{"formula": "a-Nd2Zr2O7/silicon interface", "xc": "ML-r²SCAN with hybrid band edges", "remark": "a learned potential made the glass; this method failed a lab check; 4f levels left out", "ΔEc (Nd2Zr2O7 relative to Si) [eV]": 1.61}
{"formula": "a-Dy0.7Ta0.3O1.8/gallium nitride interface", "xc": "ML-r²SCAN with hybrid band edges", "remark": "a learned potential made the glass; this method failed a lab check; 4f levels left out", "ΔEc (Dy0.7Ta0.3O1.8 relative to GaN) [eV]": 1.62}
{"formula": "a-GeO1.22N0.52/1L tungsten disulfide interface", "xc": "ML-r²SCAN with hybrid band edges", "remark": "a learned potential made the glass; this method failed a lab check", "ΔEc (Ge1O1.22N0.52 relative to WS2) [eV]": 0.14}
{"formula": "a-Al2Ge2O7/1L molybdenum diselenide interface", "xc": "ML-r²SCAN with hybrid band edges", "remark": "a learned potential made the glass; this method failed a lab check", "ΔEc (Al2Ge2O7 relative to MoSe2) [eV]": 0.62}
{"formula": "a-Ba0.8Be0.2O/1L molybdenum disulfide interface", "xc": "ML-r²SCAN with hybrid band edges", "remark": "a learned potential made the glass; this method failed a lab check", "ΔEc (Ba0.8Be0.2O1 relative to MoS2) [eV]": 2.96}
{"formula": "a-Sc0.8Ti0.2O1.6/1L tungsten diselenide interface", "xc": "ML-r²SCAN with hybrid band edges", "remark": "a learned potential made the glass; this method failed a lab check", "ΔEc (Sc0.8Ti0.2O1.6 relative to WSe2) [eV]": 1.40}
{"formula": "a-Hf0.6Tb0.4O1.8/gallium nitride interface", "xc": "ML-r²SCAN with hybrid band edges", "remark": "a learned potential made the glass; this method failed a lab check; 4f levels left out", "ΔEc (Hf0.6Tb0.4O1.8 relative to GaN) [eV]": 1.74}
{"formula": "a-Zr0.6Si0.4O2/germanium interface", "xc": "ML-r²SCAN with hybrid band edges", "remark": "a learned potential made the glass; this method failed a lab check", "ΔEc (Zr0.6Si0.4O2 relative to Ge) [eV]": 2.81}